Surrogate-model predictions

formula  symmetry  system  theory  result
SiO2  -  S_int in charge state +2, α-quartz  ML-predicted HSE06  rate-limiting migration barrier 0.94 eV
GaP  -  interstitially diffusing Sn with charge 0, zinc-blende  ML-r2SCAN  migration barrier 0.89 eV
InP  F-43m  interstitially diffusing Ga in the -1 charge state, zinc-blende  ML-predicted r2SCAN  activation energy for migration 1 eV
Ag  Fm-3m  As_Ag with a neighbouring V_Ag, fcc  surrogate r2SCAN  migration barrier 0.67 eV
Ge  Fd-3m  Ni migration by the interstitial mechanism, diamond-cubic, charge +1  ML-HSE06  diffusion barrier 0.14 eV
quartz-type GeO2  -  I(i) carrying total charge +3  ML-predicted HSE06  energy barrier for diffusion (excluding formation) 1.09 eV
CoSi2  Fm-3m  Cu on the Si site paired with a Si vacancy, fluorite-type  ML-r2SCAN  diffusion barrier 1.73 eV
LaAlO3  -  interstitially diffusing B in charge state -1, rhombohedral  ML-predicted r2SCAN  long-range migration barrier 1.76 eV